Learned estimates of DFT results for possibly hypothetical materials

When a film of PtSn on aluminum nitride (0001) is calculated with ML-DFT-r2SCAN, the interface energy is 2.16 J/m².
We ran ML-DFT-r2SCAN on CuSe2 on β-Ga2O3(010) and found that its interface energy is 1.50 J/m².